formula, symmetry, theory, result
Cs2SmReN4, Pmn21, ML-r²SCAN, electronic permittivity by r2SCAN 4.72
Rb2Na14TaSb7F40, P-1, ML-r2SCAN+U and HSE06, electronic permittivity 2.23
TiSn3O8, Cmmm, ML-r²SCAN, electronic permittivity by r2SCAN 4.66
TlFeF3, Cmmm, ML-HSE06, electronic permittivity 3.16
Na3LiH4, Cmmm, ML-HSE06, electronic permittivity 2.81
gadolinium pyrosilicate, Fd-3m, ML-r2SCAN and HSE06, electronic permittivity 3.81
YScGa10N12, I4/m, ML-r²SCAN, electronic permittivity by r2SCAN 6.01
Pb2HfO4, Pbam, ML-r²SCAN, electronic permittivity by r2SCAN 5.13